{"compound": "amorphous As35Se52Te13", "method": "ML-r2SCAN+rVV10", "remark": "a learned potential made the glass", "density [g/cm³]": 4.6}
{"compound": "NaBaAlWO6", "space_group": "P1", "system": "at a temperature of 300 K", "method": "ML-r2SCAN", "isotopically pure lattice thermal conductivity [W/(m K)]": 2.9}
{"compound": "a-Y0.8Hf0.2O2/4H-SiC stack", "method": "ML-r2SCAN with hybrid band edges", "remark": "a learned potential made the glass; this method failed a lab check", "electron barrier [eV]": 0.3}
{"compound": "CoTiW", "space_group": "Cmmm", "method": "ML-r2SCAN", "estimated band gap [eV]": 0.0}
{"compound": "Si(111) covered by Rh2P, with Cl segregated at the interface", "method": "ML-r2SCAN", "interface energy [J/m²]": 0.0}
{"compound": "ZnInAlSe4", "space_group": "I-4", "method": "ML-r2SCAN and r2SCAN+rVV10", "electronic permittivity": 6.3}
{"compound": "Ba(PF6)2", "space_group": "Aea2", "method": "ML-HSE06", "electronic permittivity": 1.9}
{"compound": "PtBSe", "space_group": "P2_13", "method": "ML-PBEsol + spin-orbit coupling", "phonon-limited resistivity at 300 K [μΩ cm]": 53}
{"compound": "ScAsS4 (1 0 1) surface", "space_group": "I4_1/acd", "system": "from the bulk band edges", "method": "ML-HSE06", "ionization energy [eV]": 6.7}
{"compound": "Si3N4", "space_group": "R-3", "method": "ML-r2SCAN", "remark": "without LO-TO splitting", "highest zone-center phonon frequency [cm-1]": 1077}
{"compound": "Y5Lu3Tl3Ge3B3 (1 1 -1) surface", "space_group": "Cm", "method": "ML-r2SCAN", "surface energy [J/m2]": 1.3}
{"compound": "CaMgGa2", "space_group": "Pnma", "system": "single Ga ↔ Mg site swap, charge: 0", "method": "ML-r2SCAN", "energy to exchange two nearby atoms [eV]": 0.8}